monoclinic NaTi₃NbPb₃O₁₂ [Pc, #7]; ML-r2SCAN (remark: without LO-TO splitting); highest Γ-point phonon frequency: 851 cm-1
Ba3Ca2Si2N6 [C2/c]; ML-r2SCAN (remark: without LO-TO splitting); highest Γ-point phonon frequency: 847 cm-1
trigonal AlHfTaO₆ [P-31c, #163]; ML-r2SCAN (remark: without LO-TO splitting); highest Γ-point phonon frequency: 820 cm-1
rhombohedral GaCr(BO₃)₂ [R-3, #148]; ML-r2SCAN+U (remark: without LO-TO splitting); highest Γ-point phonon frequency: 1258 cm-1
rhombohedral Pb₂GaNbO₆ [R3, #146]; ML-r2SCAN (remark: without LO-TO splitting); highest Γ-point phonon frequency: 796 cm-1
RbScO2 [P21/c]; ML-r2SCAN (remark: without LO-TO splitting); highest Γ-point phonon frequency: 716 cm-1
cubic V₆Mn₂Al [Pn-3m, #224]; ML-r2SCAN (remark: without LO-TO splitting); highest Γ-point phonon frequency: 366 cm-1
monoclinic Sr(ClO₃)₂ [C2/c, #15]; ML-r2SCANh (remark: without LO-TO splitting); highest Γ-point phonon frequency: 1075 cm-1
triclinic Rb₄AgGe₈TeBr₃Cl₁₆ [P1, #1]; ML-HSEsol (remark: without LO-TO splitting); highest Γ-point phonon frequency: 329 cm-1
orthorhombic H₅C₆S₄N [I2₁2₁2₁, #24]; ML-r2SCAN (remark: without LO-TO splitting); highest Γ-point phonon frequency: 3281 cm-1
YN [Fm-3m]; ML-r2SCANh (remark: without LO-TO splitting); highest Γ-point phonon frequency: 213 cm-1
Ba3Co(SN)3 [P63/m]; ML-r2SCAN (remark: without LO-TO splitting); highest Γ-point phonon frequency: 1423 cm-1
monoclinic SrLaZrNbO₄N₂ [Pc, #7]; ML-HSE06 (remark: without LO-TO splitting); highest Γ-point phonon frequency: 888 cm-1
Ca3Mn2Cu2Sb4 [P-3m1]; ML-r2SCAN+rVV10 (remark: without LO-TO splitting); highest Γ-point phonon frequency: 233 cm-1
tetragonal TbAsS₄ [I4₁/acd, #142]; ML-r2SCAN+rVV10 (remark: without LO-TO splitting); highest Γ-point phonon frequency: 459 cm-1
tetragonal PdInAsO₆ [P4₂nm, #102]; ML-r2SCAN (remark: without LO-TO splitting); highest Γ-point phonon frequency: 771 cm-1
monoclinic AlZnInTe₄ [P2, #3]; ML-r2SCAN+rVV10 (remark: without LO-TO splitting); highest Γ-point phonon frequency: 326 cm-1
orthorhombic Ba₂HfS₄ [Pbam, #55]; ML-HSEsol (remark: without LO-TO splitting); highest Γ-point phonon frequency: 337 cm-1
hexagonal YbGe₂ [P6₃/mmc, #194]; ML-r2SCAN (remark: without LO-TO splitting); highest Γ-point phonon frequency: 216 cm-1
BaHfS2 [P4/nmm]; ML-r2SCAN (remark: without LO-TO splitting); highest Γ-point phonon frequency: 325 cm-1
cubic MgAl₂GeN₄ [I2₁3, #199]; ML-r2SCAN (remark: without LO-TO splitting); highest Γ-point phonon frequency: 789 cm-1
trigonal AlAg₄BiTe₄ [P-3m1, #164]; ML-r2SCAN (remark: without LO-TO splitting); highest Γ-point phonon frequency: 265 cm-1
tetragonal Sm₃Cu₅Ni₉Ge₁₀ [P4₂/mcm, #132]; ML-r2SCAN (remark: without LO-TO splitting); highest Γ-point phonon frequency: 284 cm-1
CdSiAsP [Cc]; ML-r2SCANh (remark: without LO-TO splitting); highest Γ-point phonon frequency: 468 cm-1
tetragonal Sc₄TiN₄ [I4/m, #87]; ML-r2SCAN (remark: without LO-TO splitting); highest Γ-point phonon frequency: 582 cm-1
orthorhombic InB₁₂C₂ [P2₁2₁2, #18]; ML-r2SCAN (remark: without LO-TO splitting); highest Γ-point phonon frequency: 1260 cm-1
CsPr2(CN2)2F3 [C2/c]; ML-r2SCAN (remark: without LO-TO splitting); highest Γ-point phonon frequency: 2180 cm-1
triclinic C₇H₁₁NOS [P-1, #2]; ML-r2SCAN+rVV10 (remark: without LO-TO splitting); highest Γ-point phonon frequency: 3227 cm-1
Sm2Ge4Pt3Se17 [Pbam]; ML-r2SCAN (remark: without LO-TO splitting); highest Γ-point phonon frequency: 285 cm-1
orthorhombic CsOsWO₆ [Imma, #74]; ML-r2SCAN (remark: without LO-TO splitting); highest Γ-point phonon frequency: 903 cm-1
Bi3AsO7 [P-1]; ML-r2SCAN (remark: without LO-TO splitting); highest Γ-point phonon frequency: 757 cm-1
CsBeScSe3 [Cmcm]; ML-r2SCAN+rVV10 (remark: without LO-TO splitting); highest Γ-point phonon frequency: 517 cm-1